| crystal | space group | system | functional | result |
|---|---|---|---|---|
| (010)-oriented Ga1 Li4 Y3 surface | Amm2 | - | ML-r²SCAN | F adsorption energy (r2SCAN) -3.33 eV |
| (11-20)-oriented As2 Ge2 Te1 surface | R3m | - | ML-RPBE | adsorption energy of atomic hydrogen at the GGA-RPBE level 0.06 eV |
| In8Ag2HgBi14Pt7 | Pm | (001) surface | ML-RPBE | adsorption energy of atomic hydrogen at the GGA-RPBE level 0.11 eV |
| (111)-oriented Mn6 Mo1 O8 surface | Pm-3 | - | an ML model of the study of adsorption in HSE06 (starting from r2SCAN's structures) | energy of adsorption of OH from the Heyd–Scuseria–Ernzerhof (HSE06) functional -0.97 eV |
| BaSrB2Pd3Rh3 | I4mm | (111) surface | ML-RPBE | adsorption energy of atomic hydrogen at the GGA-RPBE level -0.61 eV |
| (103)-oriented Fe1 Li1 Se2 surface | I-42d | - | an ML model of the study of adsorption in HSE06+D4 (starting from r2SCAN's structures) | CO adsorption energy (HSE06+D4) -0.58 eV |
| (010)-oriented Fe1 Mn5 O12 surface | C2/m | - | ML-BEEF-vdW, on RPBE's structures | BEEF-vdW nitrogen adsorption energy E_ads 1.62 eV |
| (0001)-oriented Al1 Se5 surface | P-62m | - | an ML model of the study of adsorption in HSE06+D4 (starting from r2SCAN's structures) | adsorption energy of hydrogen from HSE06 with the D4 dispersion correction 0.32 eV |
| MgIn2S4 | Fd-3m | (211) surface | ML-RPBE | adsorption energy of atomic hydrogen at the GGA-RPBE level -0.32 eV |
| Rb2Na2Zn3Cd3O8 | Cm | (010) surface | ML-r²SCAN | S adsorption energy (r2SCAN) -0.24 eV |
| (010)-oriented Gd2 Ni1 O6 Ti1 surface | P21/c | - | ML-RPBE | adsorption energy of atomic hydrogen at the GGA-RPBE level -0.36 eV |
| (100)-oriented Cu1 Sc1 Si1 Te4 surface | I-4 | - | ML-RPBE | OH adsorption energy (RPBE) -0.10 eV |
| (11-20)-oriented N2 Sn1 Ti3 surface | P63/mmc | - | an ML model of the study of adsorption in HSE06+D4 (starting from r2SCAN's structures) | adsorption energy of nitrogen from HSE06 with the D4 dispersion correction -1.39 eV |
| (010)-oriented Co1 Ru1 Y2 Zn1 surface | Imm2 | - | ML-r²SCAN | F adsorption energy (r2SCAN) -2.88 eV |
| dicobalt germanide (Co2Ge) | P-3m1 | (11-20) facet | an ML model of the study of adsorption in HSE06+D4 (starting from r2SCAN+rVV10's structures) | adsorption energy of sulfur from HSE06 with the D4 dispersion correction -2.08 eV |
| (010)-oriented Mg1 O16 Ti8 surface | P1 | - | an ML model of the study of adsorption in HSE06+D4 (starting from r2SCAN's structures) | H2O adsorption energy (HSE06+D4) -1.07 eV |